Estimates, from a fitted model

compound | ML-estimated high-frequency dielectric constant
La2Ti4O11 | 4.97
InBr0.6I2.4 | 4.93
Cs6CoI8 | 3.08
OBrN | 3.53
Dy4N2O3 | 5.1
C0.99Si0.01 | 5.7